Machine-learning estimates, not calculations

| formula | theory | work of separation [J/m2] |
|---|---|---|
| P213 ZrOS(110) on I-42d ZnSnP2(110) | ML-r2SCAN+rVV10 | 1.27 |